## La4Tl2InGa (P-3m1)
ML-r²SCAN results
shear modulus G: 20 GPa

## Mn3V on amorphous Al2O3
ML-r²SCAN results
remark: a learned potential made the glass; this method failed a lab check
WF_eff: 4.1 eV

## MnSe (Fm-3m)
ML-r²SCAN results
high-frequency relative permittivity: 9

## Zr2Si/SiGe(110) interface
ML-r2SCAN with HSE06 band edges results
remark: this method failed a lab check
n-type Schottky barrier height: 0.6 eV

## (211)-oriented CaO2 surface (I4/mmm)
ML-r²SCAN results
ionisation energy: 4.7 eV

## CsPHS3 (Cm)
ML-r²SCAN results
total (electronic + ionic) dielectric constant: 5.9

## ZnAl2O4 (Fd-3m), (211) surface
ML-r2SCAN+rVV10 results
specific surface energy: 2.3 J/m²

## interface of ZnSe with AlxGa1−xAs (x = 0.5625) (substrate: GaP(110))
ML-HSE06 + SOC results
remark: this method failed a lab check
ΔE_v (ZnSe relative to Al0.5625Ga0.4375As): -0.7 eV

## Ba2CuSi2O7 (P-421m)
ML-HSE06 results
high-frequency relative permittivity: 2.9

## Sn4As3/c-BN(001) interface
ML-r²SCAN results
specific interfacial energy: 4.6 J/m²

## amorphous As32Si10Se58
ML-r2SCAN+D3 results
remark: a learned potential made the glass
estimated bandgap without tail states: 1.9 eV

## CsBaN (P-62m)
ML-r2SCAN and r2SCAN+rVV10 results
total (electronic + ionic) dielectric constant: 19